Estimates, from a fitted model

Columns: ML-estimated static dielectric constant; ML-estimated enthalpy of formation [eV/atom]; ML-estimated room-temperature thermal conductivity [W/m·K]; ML-estimated band-gap energy [electron volts]; ML-estimated electronic permittivity
Ca₂NiGe₂O₇, 13.1, -2.4, 2.8, 4.1, 3.1
NbS₂H, 10.9, -1.0, 21, 2.5, 10
CaHf₀.₃₉Ti₀.₆₁O₃, 91, -3.5, 2.7, 3.5, 4.7
Mg₉InP₇, 14.9, -0.76, 3.0, 1.9, 7.5
CaTa₂Y₂N₆, 51, -1.6, 3.2, 1.7, 8
PrGd₃O₆, 20.2, -3.8, 2.1, 5.1, 4.2
TmB₀.₂₅La₀.₇₅O₃, 19.5, -3.8, 1.8, 5.6, 3.9
Gd₂AlCoO₆, 17.4, -3.1, 4.0, 3.1, 4.6
Ho₀.₇₅Gd₀.₂₅FeO₃, 27.3, -2.9, 3.6, 2.0, 5.2
HoB₄Mo₃Cl₁₂, 5.6, -1.2, 1.5, 2.5, 3.8
Li0.1Cs0.9Ru4O8, 20.6, -1.2, 3.5, 0.24, 11
Eu₃Sn₂As₃Ir₄S₂₂, 14.4, -0.75, 2.2, 1.3, 9
LiTeH₃SO₈, 7.0, -1.4, 1.6, 4.6, 2.6
Nd₂Fe₂P₄RuO₉, 12.1, -2.4, 2.3, 1.8, 4.5
KPrTa₂O₇, 44.4, -3.2, 1.7, 3.8, 4.0
Sr₅P₄H₁₀O₂₀, 8.0, -2.4, 1.5, 7.1, 2.6